Calculated results with some random noise added

monoclinic gallia, N$_{O}$-Be$_{Ga}$ pair by approximate hybrid DFT (HSE06) (remark: Be_Ga–N_O(+2) has rearranged away from the named sites; the host may rearrange around Be_Ga–N_O(+2)) -> pairing energy for (Be$_{Ga}$–N$_{O}$)$^{2+}$ from Be$_{Ga}^{0}$ + N$_{O}^{2+}$ (isolated defects minus complex) 1.34 eV
hafnium dioxide (HfO$_2$) (space group Pca2$_1$), H$_{i}$-Ta$_{Hf}$ pair by approximate hybrid DFT (HSE06) -> pairing energy for (Ta$_{Hf}$–H$_{i}$)$^{-}$ from Ta$_{Hf}^{0}$ + H$_{i}^{-}$ (isolated defects minus complex) 0.59 eV
rhombohedral LaAlO3 (space group R-3c), vacancy of La next to a vacancy of O by approximate hybrid DFT (HSE06) -> pairing energy for (Va$_{La}$–Va$_{O}$)$^{0}$ from Va$_{La}^{2-}$ + Va$_{O}^{2+}$ (isolated defects minus complex) 1.17 eV
diamond cubic Si (space group Fd-3m), B on Si's site next to interstitial C by approximate hybrid DFT (HSE06) -> pairing energy for E$_F$ at the VBM (isolated defects minus complex) 1.81 eV
hexagonal lanthanum(III) oxide (space group P$\bar{3}$m1), Zr$_{La}$-N$_{O}$ pair by approximate hybrid DFT (HSE06) -> pairing energy for (N$_{O}$–Zr$_{La}$)$^{2-}$ from N$_{O}^{-}$ + Zr$_{La}^{-}$ (isolated defects minus complex) 0.81 eV
4H-carborundum, Si$_{C}$-Si$_{C}$ pair by approximate hybrid DFT (HSE06) -> pairing energy for (Si$_{C}$–Si$_{C}$)$^{2+}$ from Si$_{C}^{+}$ + Si$_{C}^{+}$ (isolated defects minus complex) 1.52 eV
alpha-quartz silicon dioxide, Va$_{Si}$-Zr$_{Si}$ pair by approximate hybrid DFT (HSE06) (remark: Zr_Si–v_Si can rearrange into a lower defect) -> pairing energy for neutral defects (isolated defects minus complex) 2.03 eV
bixbyite scandium(III) oxide, Va$_{Sc}$-Zr$_{Sc}$ pair by approximate hybrid DFT (HSE06) -> pairing energy for E$_F$ at the CBM (isolated defects minus complex) 0.15 eV
wurtzite gallium(III) nitride, In$_{Ga}$-C$_{N}$ pair by approximate hybrid DFT (HSE06) (remark: the host may rearrange around C_N(+3)) -> pairing energy for (C$_{N}$–In$_{Ga}$)$^{3+}$ from C$_{N}^{3+}$ + In$_{Ga}^{0}$ (isolated defects minus complex) 0.95 eV
zinc-blende cadmium(II) telluride, In$_{Cd}$-Ag$_{Cd}$ pair by approximate hybrid DFT (HSE06) -> pairing energy for (Ag$_{Cd}$–In$_{Cd}$)$^{0}$ from Ag$_{Cd}^{-}$ + In$_{Cd}^{+}$ (isolated defects minus complex) 0.55 eV
hafnium zirconate (HfZrO$_4$) (space group Pc), H$_{i}$-Al$_{Zr}$ pair, atomically ordered alloy by approximate hybrid DFT (HSE06) -> pairing energy for (Al$_{Zr}$–H$_{i}$)$^{0}$ from Al$_{Zr}^{-}$ + H$_{i}^{+}$ (isolated defects minus complex) 0.5 eV
monoclinic zirconium oxide, Va$_{O}$-Va$_{O}$ pair by approximate hybrid DFT (HSE06) -> pairing energy for (Va$_{O}$–Va$_{O}$)$^{3+}$ from Va$_{O}^{+}$ + Va$_{O}^{2+}$ (isolated defects minus complex) -0.34 eV